Surrogate-model predictions for known or invented materials (not calculations).

Formula  Theory  Remark  Electron barrier [eV]
Tl(10-10)/monolayer MoS2 contact  ML-r2SCAN+rVV10 with HSE06 band edges  this method failed a lab check  0.2
NiTe2/monolayer α-In2Se3 (octahedral In down) contact  ML-r2SCAN+rVV10 with HSE06 band edges  this method failed a lab check  -0.3
Os(0001)/monolayer SnS2 contact  ML-r2SCAN+rVV10 with HSE06 band edges  this method failed a lab check  0.8
As(01-12)/monolayer GaSe contact  ML-r2SCAN+rVV10 with HSE06 band edges  this method failed a lab check  1.1
Mg(10-10)/monolayer PbI2 contact  ML-r2SCAN+rVV10 with HSE06 band edges  this method failed a lab check  -0.4
VN(100)/monolayer PdS2 contact  ML-r2SCAN+rVV10 with HSE06 band edges  this method failed a lab check  0.4
Al(111)/monolayer PtS2 contact  ML-r2SCAN+rVV10 with HSE06 band edges  this method failed a lab check  1.0
Cu(111)/monolayer MoS2 contact  ML-r2SCAN+rVV10 with HSE06 band edges  this method failed a lab check  0.5
Ta(100)/monolayer WSi2N4 contact  ML-r2SCAN+rVV10 with HSE06 band edges  this method failed a lab check  0.2
monolayer antimonene on Pd(110)  ML-r2SCAN+rVV10 with HSE06 band edges  this method failed a lab check  1.0
monolayer antimonene on Pb(100)  ML-r2SCAN+rVV10 with HSE06 band edges  this method failed a lab check  0.7
NbC(100)/monolayer HfSe2 contact  ML-r2SCAN+rVV10 with HSE06 band edges  this method failed a lab check  0.2
NiAl(110)/monolayer SnS contact  ML-r2SCAN+rVV10 with HSE06 band edges  this method failed a lab check  1.0
Tl(10-10)/monolayer Bi2Te3 contact  ML-r2SCAN+rVV10 with HSE06 band edges  this method failed a lab check  -0.8
Td-WTe2/monolayer WSSe (S side down) contact  ML-r2SCAN+rVV10 with HSE06 band edges  this method failed a lab check  0.6
In(101)/monolayer PtTe2 contact  ML-r2SCAN+rVV10 with HSE06 band edges  this method failed a lab check  0.6
monolayer WSSe (Se side down) on PdTe2  ML-r2SCAN+rVV10 with HSE06 band edges  this method failed a lab check  1.4
monolayer PtTe2 on ZrSiS  ML-r2SCAN+rVV10 with HSE06 band edges  this method failed a lab check  0.8
Ni(100)/monolayer GaSe contact  ML-r2SCAN+rVV10 with HSE06 band edges  this method failed a lab check  0.9
TaC(100)/monolayer SnSe2 contact  ML-r2SCAN+rVV10 with HSE06 band edges  this method failed a lab check  0.0
Au(110)/monolayer SnO contact  ML-r2SCAN+rVV10 with HSE06 band edges  this method failed a lab check  1.6
monolayer GaS on ZrSiS  ML-r2SCAN+rVV10 with HSE06 band edges  this method failed a lab check  1.3
monolayer MoSSe (Se side down) on Td-WTe2  ML-r2SCAN+rVV10 with HSE06 band edges  this method failed a lab check  1.0
RhTe2/monolayer HfSe2 contact  ML-r2SCAN+rVV10 with HSE06 band edges  this method failed a lab check  0.3